Estimated by a model fitted to DFT

Formula & Symmetry & Case & Method & Remark & Result \\
\hline
Hf0.5Zr0.5O2 in hafnia's polar orthorhombic form, with Hf and Zr in alternate (001) planes & - & complex of a C interstitial and a Na_i interstitial & ML-HSE06 & shallow levels aren't counted & -1/-2 level relative to the VBM 5.49 eV \\
4H-SiC & - & Si monovacancy paired with the Cl interstitial at nearest-neighbour distance & ML-estimated HSE06 & shallow levels aren't counted & -2/-3 ionization level above the VBM 2.92 eV \\
wurtzite BeO & - & Sb_Be substitution beside boron substituting for beryllium & surrogate HSE06 & shallow levels aren't counted & E(+4/+2) − E_VBM 2.4 eV \\
beta-Si3N4 & P63/m & Al substituting for Si adjacent to an extra Na atom between lattice sites & ML-estimated HSE06 & shallow levels aren't counted & transition level above valence band (+1/0) 0.02 eV \\
rhombohedral LaAlO3 & - & Mo substituting for La immediately neighbouring the Be-on-La substitution & ML-HSE06 & shallow levels aren't counted & ε(+4/+3) referenced to the valence band edge 0.21 eV \\
α-quartz GeO2 & P3121 & Zn_Ge substitutional defect adjacent to N occupying one O site & ML-HSE06 & shallow levels aren't counted & transition level above valence band (-1/-2) 3.72 eV \\
silicon & - & Zn_Si-Fe_i pair & ML-estimated HSE06 & shallow levels aren't counted & transition level above valence band (+1/0) 0.15 eV \\
bulk hexagonal BN & - & Zr replacing a B atom next to interstitial Cu & ML-estimated HSE06 & shallow levels aren't counted & +1/0 ionization level above the VBM 3.1 eV \\
anatase TiO2 & - & Fe substituting for Ti in the first coordination shell of one Fe atom in place of a host Ti atom & ML-estimated HSE06 & shallow levels aren't counted & ε(+1/0) above the valence band maximum 1.12 eV \\
bixbyite Y2O3 & - & Be on Y's site next to Sc on Y's site & surrogate HSE06 & shallow levels aren't counted & ε(0/-1) above the valence band maximum 1.3 eV \\
monoclinic Ga2O3 & - & Na_Ga substitutional defect paired with the Hf_Ga substitutional defect at nearest-neighbour distance & surrogate HSE06 & shallow levels aren't counted & +1/0 charge-state transition energy above the VBM 0.76 eV \\
monoclinic HfO2 & P21/c & extra, interstitial beryllium atom beside a carbon atom occupying an oxygen site & surrogate HSE06 & shallow levels aren't counted & ε(+6/+2) − E_V 2.23 eV \\
HfSiO4 & I41/amd & P_Si-S_O complex & ML-estimated HSE06 & shallow levels aren't counted & (-1/-3) level measured from the valence band maximum 6.3 eV \\
tetragonal SrTiO3 & I4/mcm & nearest-neighbour pair of the In-on-Ti substitution and Al on the Ti sublattice & ML-predicted HSE06 & shallow levels aren't counted & 0/-2 thermodynamic level (from VBM) 0.54 eV \\
C & Fd-3m & Ge on C's site next to Sr on C's site & ML-estimated HSE06 & shallow levels aren't counted & (+1/0) level measured from the valence band maximum 1.09 eV \\
CaF2 & Fm-3m & Y on Ca's site next to interstitial Cr & ML-estimated HSE06 & shallow levels aren't counted & +3/+2 charge-state transition energy above the VBM 3.68 eV \\
α-Al2O3 & - & nearest-neighbor pair of Sr at an Al site and a Se atom occupying an O site & estimated HSE06 & shallow levels aren't counted & transition level above valence band (0/-1) 2.76 eV \\
zircon, ZrSiO4 & - & I_O-Ni_i pair & estimated HSE06 & shallow levels aren't counted & location of ε(+4/+3) above the valence band edge 0.19 eV \\
diamond-cubic Ge & Fd-3m & Ba_Ge-Bi_Ge complex & surrogate HSE06 & shallow levels aren't counted & location of ε(0/-1) above the valence band edge 0.45 eV \\
zinc-blende GaAs & - & N_i interstitial beside tellurium on the arsenic site & estimated HSE06 & shallow levels aren't counted & +1/0 ionization level above the VBM 0.18 eV \\
crystalline InGaZnO4, with Ga and Zn ordered in rows & - & single Ti atom replacing Ga and Zn occupying one Ga site side by side & estimated HSE06 & shallow levels aren't counted & transition level above valence band (+1/0) 0.25 eV \\
sinoite (Si2N2O) & - & Mn at a Si site paired with Nb on the Si site & ML-estimated HSE06 & shallow levels aren't counted & +1/0 charge-state transition energy above the VBM 1.73 eV \\
hexagonal La2O3 & P-3m1 & Ge_La-Na_La pair & ML-estimated HSE06 & shallow levels aren't counted & transition level above valence band (-1/-3) 3.61 eV \\
wurtzite ZnO & - & single K atom replacing Zn and As occupying one O site on neighbouring sites & ML-predicted HSE06 & shallow levels aren't counted & transition level above valence band (0/-1) 1.75 eV \\
alpha-quartz SiO2 & P3221 & Cu substituting for Si in the first coordination shell of the N_O substitutional defect & ML-estimated HSE06 & shallow levels aren't counted & transition level above valence band (+2/+1) 0.7 eV \\